Estimates for ideal, clean interfaces

ML-r2SCAN+rVV10 predicts that a film of cubic MgAl2O4(111) on orthorhombic MgGeN2(010) has a work of separation of 2.33 J/m².
ML-r2SCAN+rVV10 predicts that a film of orthorhombic NiB(111) on orthorhombic VB(010) has a work of separation of 4.78 J/m².
ML-r2SCAN+rVV10 predicts that a film of cubic Cs2TeBr6(100) on cubic GaP(100) has a work of separation of 0.25 J/m².
ML-r2SCAN+rVV10 gives a RuAl(110)/Al2SiO5(101) (andalusite structure) stack (remark: this method failed a lab check: a work of adhesion's change between two substrates) a work of separation of 1.03 J/m².